| compound | space group | case | functional | result |
|---|---|---|---|---|
| C20H20S2 | #2 | - | ML-r2SCAN+rVV10 | mean κ_lat at 300 K with no phonon–isotope scattering (r2SCAN phonon BTE) 1.80 W m⁻¹ K⁻¹ |
| AlAsCaCdSi | #156 | temperature: 300 | ML-r2SCAN+rVV10 | mean κ_lat at 300 K with no phonon–isotope scattering (r2SCAN phonon BTE) 4.5 W m⁻¹ K⁻¹ |
| CsFeSe2 | #15 | evaluated at temperature T = 300 K | ML-r2SCAN+rVV10 | isotopically pure lattice thermal conductivity 1.29 W m⁻¹ K⁻¹ |
| LiRbSe2Zn | #119 | - | ML-r2SCAN+rVV10 | mean κ_lat at 300 K with no phonon–isotope scattering (r2SCAN phonon BTE) 2.24 W m⁻¹ K⁻¹ |
| As2Be2Ca | #164 | evaluated at temperature T = 300 K | ML-r2SCAN meta-GGA | isotopically pure lattice thermal conductivity 25.3 W m⁻¹ K⁻¹ |
| MgHgS2 | Cm | temperature: 300 | ML-r2SCAN meta-GGA | mean κ_lat at 300 K with no phonon–isotope scattering (r2SCAN phonon BTE) 1.58 W m⁻¹ K⁻¹ |
| HgBeSe2 | C2/c | temperature: 300 | ML-r2SCAN+rVV10 | mean κ_lat at 300 K with no phonon–isotope scattering (r2SCAN phonon BTE) 1.93 W m⁻¹ K⁻¹ |
| F11LaZr2 | #72 | evaluated at temperature T = 300 K | ML-r2SCAN meta-GGA | isotopically pure lattice thermal conductivity 1.14 W m⁻¹ K⁻¹ |
| Ga14Se2Sr7Te29Y2 | #97 | temperature: 300 | ML-r2SCAN+rVV10 | mean κ_lat at 300 K with no phonon–isotope scattering (r2SCAN phonon BTE) 0.65 W m⁻¹ K⁻¹ |
| manganese tetraphosphide (MnP4) | #7 | - | ML-r2SCAN meta-GGA | mean κ_lat at 300 K with no phonon–isotope scattering (r2SCAN phonon BTE) 41 W m⁻¹ K⁻¹ |
| FeIn2O8Te | #65 | evaluated at temperature T = 300 K | ML-r2SCAN+U | isotopically pure lattice thermal conductivity 11.2 W m⁻¹ K⁻¹ |
| Bi2Se2Te | #166 | - | ML-r2SCAN+rVV10 | mean κ_lat at 300 K with no phonon–isotope scattering (r2SCAN phonon BTE) 1.68 W m⁻¹ K⁻¹ |
| Hg2UO5 | P42/nbc | - | ML-r2SCAN meta-GGA | mean κ_lat at 300 K with no phonon–isotope scattering (r2SCAN phonon BTE) 2.55 W m⁻¹ K⁻¹ |
| GeLiMn2O8Rb5 | #15 | evaluated at temperature T = 300 K | ML-r2SCAN+U | isotopically pure lattice thermal conductivity 1.14 W m⁻¹ K⁻¹ |
| Ca3SbN | P63/mmc | at 300 K | ML-r2SCAN+rVV10 | isotopically pure lattice thermal conductivity 4.9 W m⁻¹ K⁻¹ |
| AsCd3ISe4 | #186 | evaluated at temperature T = 300 K | ML-r2SCAN+rVV10 | isotopically pure lattice thermal conductivity 0.77 W m⁻¹ K⁻¹ |